Machine-learning estimates, not calculations

| Compound | Functional | Remark | Work of separation [J/m²] |
|---|---|---|---|
| P6/mmm ScB2(11-20) grown on Pm-3m YAg(111) | estimated r2SCAN+rVV10 | - | 2.9 |
| P-6m2 WC(10-11) grown on I4/mmm TiH2(101) | estimated r2SCAN+rVV10 | - | 3.7 |
| P63/mmc Lu(10-10) grown on Fm-3m PbSe(111) | estimated r2SCAN+rVV10 | this method failed a lab check: work of separation | 2.5 |
| AgMg(110) on Nb2O5(100) (B-type pentoxide structure) | estimated r2SCAN+rVV10 | this method failed a lab check: a work of adhesion's change between two substrates | 1.3 |
| P63/mmc Ti3SiC2(0001) grown on P63/mmc Cr2AlC(0001) | estimated r2SCAN+rVV10 | - | 4.8 |
| I41/amd Mo2N(101) grown on Pn-3m Cu2O(110) | estimated r2SCAN+rVV10 | this method failed a lab check: work of separation | 3.7 |
| R3m NiS(11-20) grown on Fm-3m KCl(100) | estimated r2SCAN+rVV10 | this method failed a lab check: work of separation | 0.3 |
| Fm-3m Ag(111) grown on C2/c Pd5B2(201) | estimated r2SCAN+rVV10 | - | 2.5 |
| Im-3m Fe(100) grown on Fdd2 Y3Ge5(011) | estimated r2SCAN+rVV10 | - | 3.4 |
| P-3m1 Ta2C(0001) grown on I4/mmm In(101) | estimated r2SCAN+rVV10 | - | 3.3 |
| Fd-3m Si(100) grown on Pnnm FeAs2(010) | estimated r2SCAN+rVV10 | - | 2.1 |
| Be(0001) on an α-silicon nitride-type Si3N4(10−10) substrate | estimated r2SCAN+rVV10 | this method failed its lab check | 2.4 |
| C2/c CaGa4O7(20-1) grown on P-3m1 BaMg2As2(0001) | estimated r2SCAN+rVV10 | - | 2.1 |
| F-43m GaAs(110) grown on I4/mcm AgAuF4(110) | estimated r2SCAN+rVV10 | - | 0.8 |
| Cmcm YGe(010) grown on P-3m1 Ta2C(10-10) | estimated r2SCAN+rVV10 | - | 3.7 |
| P213 RhSi(110) on F-43m AlAs(110) | estimated r2SCAN+rVV10 | this method failed a lab check: work of separation | 1.3 |
| I41/amd YSi2(001) on P63/mmc WS2(0001) | estimated r2SCAN+rVV10 | this method failed a lab check: work of separation | 0.3 |
| P63/mmc Ru(0001) grown on R-3m RbDyO2(0001) | estimated r2SCAN+rVV10 | this method failed a lab check: work of separation | 0.4 |
| R3m InSe(0001) on Pnnm Bi2O2S(021) | estimated r2SCAN+rVV10 | - | 0.3 |
| Fm-3m LaH2(111) grown on P-31c Ti3O(0001) | estimated r2SCAN+rVV10 | - | 2.2 |
| R-3m Pt3Te4(0001) on I4/mmm Y2BiO2(101) | estimated r2SCAN+rVV10 | - | 0.8 |
| Pnma Ir2Si(010) grown on R-3m Ti5Al2C3(0001) | estimated r2SCAN+rVV10 | - | 5.7 |
| P-421c Pd4Se(110) grown on C2/m CoGe(001) | estimated r2SCAN+rVV10 | - | 3.7 |
| P63/mmc Ti2AlN(0001) on P-3m1 Hf2N2S(0001) | estimated r2SCAN+rVV10 | this method failed a lab check: work of separation | 3.5 |
| Fd-3m LaRu2(110) grown on Fm-3m Rh(110) | estimated r2SCAN+rVV10 | - | 4.9 |
| P-3m1 Ag2BaS2(0001) grown on I-42d CuGaS2(110) | estimated r2SCAN+rVV10 | - | 0.7 |
| Fm-3m ScS(100) on P-4m2 Si3Ge(110) [diamond structure (100)] | estimated r2SCAN+rVV10 | this method failed a lab check: work of separation | 1.2 |
| Pnma Sb2Se3(100) on Pnma LaInO3(100) | estimated r2SCAN+rVV10 | - | 0.6 |
| Fd-3m LaRh2(111) grown on Pnma LaCrO3(110) | estimated r2SCAN+rVV10 | this method failed a lab check: work of separation | 2.4 |
| Fm-3m YH2(110) grown on C2/m Nb6C5(110) | estimated r2SCAN+rVV10 | - | 2.4 |
| Pm-3m HfRu(100) grown on Fm-3m Rh(110) | estimated r2SCAN+rVV10 | - | 5.8 |
| Fm-3m LiI(110) grown on I4/mmm SnF4(001) | estimated r2SCAN+rVV10 | - | 0.3 |